Surrogate-model predictions

When the V_Ga-O_i associate in α-gallium(III) nitride is calculated with ML-estimated hybrid DFT (HSE06), the binding energy (positive if they attract) (v_Ga(0) + O_i(0) → v_Ga–O_i(0)) is 2.42 eV.

When the Na_Zn-V_Se associate in sphalerite zinc(II) selenide is calculated with surrogate hybrid DFT (HSE06), the binding energy (positive if they attract) (Fermi level at the valence band's top) is 1.22 eV.

When Bi on Si's site next to O on Si's site in diamond cubic Si [Fd-3m] is calculated with ML-estimated hybrid DFT (HSE06), the binding energy (positive if they attract) (Bi_Si(+1) + O_Si(0) → Bi_Si–O_Si(+1)) is 1.49 eV.

When the S_C-Cl_i associate in beta-carborundum is calculated with ML-hybrid DFT (HSE06), the binding energy (positive if they attract) (between neutral defects) is 1.37 eV.